1. (11-1)-oriented Al3Se4 surface in C2/m: ML-RPBE ΔE_OOH* (RPBE) 3.15 eV
2. K3ReSeO8 in P1: ML-DFT (r2SCAN) predicted energy band gap 3.57 eV
3. Hg0.125Mg0.875Te/Hg0.625Zn0.375Te on In0.8125Ga0.1875Sb(001): ML-HSE06+SOC (remark: this method failed a lab check) valence band discontinuity ΔEv (positive if higher in Hg0.125Mg0.875Te) -0.85 eV
4. (101)-oriented TlAg3In6SiTe13 surface in C2/c: ML-r2SCAN+rVV10 surface formation energy 0.36 J/m^2